CaLa2NbO6 (space group P-1) was studied in ML-r2SCAN+U, where its magnetic moment per atom equals 0.002 μB/atom.

Within ML-DFT-r2SCAN, K11Ca5Ga6Sb3O27 (space group P-1, no. 2) is found to have a magnetic moment per atom of 0.000 μB/atom.

Cu2NiF6 (space group P4_2/mnm, no. 136) was studied in ML-r2SCAN+U, where its magnetic moment per atom equals 0.001 μB/atom.

ScZr2Ga (space group P4/mmm, no. 123) was studied in ML-DFT-r2SCAN, where its magnetic moment per atom equals 0.001 μB/atom.